Sr2Pt2Zn (Immm), (001) surface by an ML model of the study of adsorption in HSE06+D4 (starting from r2SCAN's structures) => O adsorption energy (HSE06+D4) -0.6 eV
BaSr$_{11}$Co$_3$C$_3$N$_9$ (Cc) by ML-DFT-r2SCAN (remark: without LO-TO splitting) => highest phonon wavenumber at q = 0 (without LO–TO splitting) 1665 cm^-1
Sc$_2$Si$_4$Ge$_3$ (P$\bar{6}$2m) by ML-DFT-r2SCAN => formation energy per atom -0.2 eV atom⁻¹
KCa$_2$W$_2$ReO$_{12}$ (C2) by ML-DFT-r2SCAN => static dielectric constant ε$_0$ 10
Rh$_3$Au$_3$SnGe$_2$ (P3m1) by ML-SCAN => predicted band gap 0.0 eV
Ca2La2Ga11CuIr3 (P4mm), neutral Ga vacancy, Ga-rich by ML-DFT-r2SCAN => energy of formation 1.3 eV
tetragonal InGaSb$_2$(100) [zincblende (110)]/orthorhombic CsS(011) heterojunction by ML-r2SCAN+rVV10 with HSE06 band edges => valence band offset (InGaSb$_2$ relative to CsS) 0.9 eV
C$_{15}$H$_{14}$ClN$_5$O$_4$ (C2/c) by ML-r2SCAN+rVV10 => formation energy per atom -0.2 eV atom⁻¹